These calculated values have been blurred a little, so none is exact

| Crystal | Symmetry | System | Theory | Remark | Result |
|---|---|---|---|---|---|
| monoclinic HfO2 | P21/c | Al-on-Hf substitution immediately neighbouring an extra F atom between lattice sites | approximate HSE06 | Al_Hf–F_i(0) can rearrange into a lower defect; Al_Hf–F_i can rearrange into a lower defect | ε(0/-2) above the valence band maximum 2.04 eV |
| 4H-SiC | P63mc | substitutional C on the Si sublattice next to a F interstitial | approximate HSE06 | C_Si–F_i can rearrange into a lower defect | binding energy associated with C_Si(0) + F_i(-1) → C_Si–F_i(-1) -0.48 eV |